Calculated results with some random noise added

Task: estimate the approximate HSE06 result for In on Sn's site next to N on O's site in rutile SnO2 (space group P42/mnm) (remark: at or just beyond a band edge in HSE06).
Answer: transition level above valence band (-1/-2) 3.59 eV

Q: What does approximate DFT-HSE06 give for vanadium interstitial migration in rutile germanium dioxide (charge state +3, unpaired electrons: 2)?
A: The migration barrier along [0 0 1] is 0.63 eV.